Estimates, from a fitted model

For each compound: ML-estimated formation enthalpy [eV/atom]; ML-estimated polycrystalline bulk modulus [gigapascals]; ML-estimated mean atomic volume [Å³ per atom]
PtAu3: 0.02, 196, 16.31
NiBe3Cl8: -1.5, 20.1, 20.9
Ca0.47Y0.36F2.53: -3.9, 61, 13.59
LaAgSe2: -1.5, 56, 25.7
Ca2As2Se3O2: -1.5, 38.5, 21.3
Al2Si3Ru6: -0.69, 243, 12.84
SiPb2: 0.21, 46.0, 30.8
La7ScO12 (C2/c): -3.8, 124, 16.85